Calculated results with some random noise added

We ran approximate HSE06 on a complex of Sc substituting for Hf and a Ti atom occupying a Hf site in polar orthorhombic HfO2 and found that its binding energy of the -2 complex is -0.25 eV. We ran approximate HSE06 on the As-on-Si substitution with substitutional Si on the C site as its nearest neighbour in 4H-SiC (remark: As_Si–Si_C can rearrange into a lower defect) and found that its pair binding energy at total charge -1 is 0.76 eV. We ran approximate HSE06 on the N_O substitutional defect in the first coordination shell of substitutional Cl on the O site in alpha-Al2O3 in R-3c (remark: Cl_O–N_O(+4) may not be converged; the host may rearrange around Cl_O–N_O(+4)) and found that its binding energy (attraction positive) for Cl_O(+1) + N_O(+3) → Cl_O–N_O(+4) is -0.72 eV. When a carbon atom occupying a nitrogen site paired with substitutional germanium on the aluminum sublattice in wurtzite AlN in P63mc is calculated with approximate HSE06, the binding energy (positive if they attract) (C_N(-1) + Ge_Al(-1) → C_N–Ge_Al(-2)) is 0.28 eV. We ran approximate HSE06 on S substituting for O and the H_i defect side by side in β-Ga2O3 and found that its energy released by the reaction S_O(0) + H_i(+1) → S_O–H_i(+1) is 0.36 eV. When a complex of a C_N substitution and a H_i interstitial in wurtzite GaN in P63mc is calculated with approximate HSE06, the stabilization energy of the pair in C_N(-1) + H_i(+1) → C_N–H_i(0) is 1.22 eV.